Within ML-r2SCAN, KSeO2F (P21/m) is found to have an estimated direct-gap volume deformation potential aV of 1.82 eV.